Properties predicted by machine learning for possibly hypothetical materials (not first-principles results):

Crystal  Symmetry  System  Functional  Remark  Result
(100)-oriented B3Co8Ge2 surface  Pmmn  -  ML-r²SCAN  -  E_surf 2.06 J/m²
AlPd2Sc2  C2/c  -  ML-r²SCAN  -  estimated electronic band gap 0.00 eV
Sr2TlReO6  P21/c  (10-1) surface, from the bulk band edges  ML-HSE  -  ionization potential (IP) 5.62 eV
CuMgO4V  Cmcm  nitrogen dopant on an oxygen site (N_O)  ML-DD-RSH-CAM  further charges may be stable  (0/1-) thermodynamic transition level above the valence band edge 2.16 eV